Estimates, from a fitted model

For each compound: ML-estimated C13 [GPa]; ML-estimated melting point [kelvins]; ML-estimated Debye temperature Θ_D [kelvins]
Ba2Ag4Ge7: 43.4, 1100, 230
Cr2In5AgS11: 55, 1400, 250
F2 (P6_3/mmc, hexagonal): 2.27, 76, 160
SrAlBrF4: 37.1, 1000, 340
Bi0.8As0.2: 27.3, 580, 130
Sr2PdS4: 29.4, 1300, 280
Ca0.9Cd0.1H2O2: 11.0, 980, 400
Al2C3: 64, 1900, 800
YNi2B2Si: 112, 1900, 520
YbMo3: 110, 1900, 300
Zr0.2Hf0.8: 69, 2200, 230
Se0.85S0.15: 18.4, 470, 150
SnHg3F5: 23.0, 630, 160
Ca2O10RbV3: 33.2, 1300, 360
InAsO4: 76, 1500, 390
SnB2Mo5: 178, 2200, 430
K3ZnTeI4Br5: 8.6, 650, 120
LaGaSe3: 44.2, 1400, 230
InPSe0.25S3.75: 22.8, 1000, 220
PrGa2Ru2: 101, 1600, 260
As0.97P0.03: 33.8, 800, 250